However they are worded, all statements below give machine-learned estimates of the named method's results, not calculations or measurements. Some random noise has been added.

If you need the best-site segregation energy (interface minus semiconductor interior) for the Pt (fcc)/SiGe(110) interface with substitutional Sb (remark: an idealized interface), ML-predicted r2SCAN gives -1.29 eV.
In this work, the binding energy (positive if they attract) (between neutral defects) for C on Ge's site next to W on Si's site in zinc-blende SiGe (F-43m, an ordered alloy) at the ML-predicted HSE06 level is 1.5 eV.
Here the pair binding energy for neutral pair from neutral constituents (positive means attraction) for the (Cr_Si–Hᵢ) defect complex in zinc-blende SiGe (F-43m, ordered alloy) is given by ML-predicted HSE06 as 2.4 eV.
For a system consisting of a pair made of O substituting for F and an interstitial vanadium atom in fluorite CaF<sub>2</sub>, the ML-predicted HSE06 association energy for neutral pair from neutral constituents (positive means attraction) is 6.5 eV.
According to ML-predicted r2SCAN, the segregation energy per dopant atom for an extra N atom between lattice sites at the interface that Si(110) forms with PdSi (MnP type) (remark: an idealized interface) equals -1.0 eV.
Within the ML-predicted r2SCAN approximation, the dopant segregation energy (best interface site relative to the semiconductor interior, negative if the interface is preferred) for Mg substituting for Si where ZrVSi meets Si(001) (remark: an idealized interface) takes the value -1.6 eV.
The value we adopt for the ML-predicted HSE06 binding energy for neutral pair from neutral constituents (isolated defects minus complex) of the B-Ca pair (BGe–CaGe) in Ge is 0.9 eV.
When the complex formed by oxygen-site tellurium and zinc-site silver in B4 ZnO is treated with ML-predicted HSE06, the pair binding energy (energy cost of separating the pair) for neutral pair from neutral constituents is 0.83 eV.
Estimated relaxed adhesion energy (work per area to split the interface, minimized over which surface keeps the impurity) for La(111) bonded to Ti$_2$N(101) with a sheet density of 9.7e14 H atoms per cm² in between (remark: this method has passed no lab check, and failed one on pairs that react) (ML-predicted r2SCAN+rVV10): about 2.0 J m-2.
Turning to the interface between CuPd(110) and Mo$_2$N(001) containing H at 9.7 atoms per nm² (remark: this method has passed no lab check, and failed one on pairs that react), the ML-predicted r2SCAN+rVV10 interfacial work of separation amounts to 2.6 J m-2.
We report the ML-predicted HSE06 complex binding energy (neutral defects, > 0 is attractive) for the Pt interstitial complexed with a substitutional Li dopant in diamond-cubic Ge (Fd-3m) as about 3.2 eV.
Question: For molybdenum on a lattice site next to ruthenium on a lattice site in silicon-I, what is the pairing energy for neutral pair from neutral constituents (isolated defects minus complex) in ML-predicted HSE06? Answer: 1.29 eV.
